A fitted model's guesses for real and hypothetical materials (not calculations).

formula & space group & functional & solar absorptance α$_s$ (opaque) [%] \\
\hline
Dy$_2$Ga$_2$Al & C2/m & ML-DFT (r2SCAN) & 46 \\
ZrTa & P4/nmm & ML-DFT (r2SCAN) & 34 \\
Ni$_2$IrCu$_2$Ag$_2$ & C2/m & ML-DFT (r2SCAN) & 31 \\
Ta$_2$NbAl$_2$ & I4/mmm & ML-DFT (r2SCAN) & 43 \\
Sc$_2$Pd$_9$Te & P4/mmm & ML-DFT (r2SCAN) & 44 \\
BaAg2Sn & R-3m & ML-DFT (r2SCAN) & 46 \\
Sc$_4$Ir$_2$CuGa & Pmmm & ML-DFT (r2SCAN) & 43 \\
V4SiAs2 & Cmcm & ML-DFT (r2SCAN) & 45 \\